These calculated values have been blurred a little, so none is exact

Within approximate HSE06, interstitial N in monoclinic HfO2 (remark: N_i can rearrange into a lower defect) is found to have a CBM-referenced depth of ε(+3/+2) of 4.88 eV.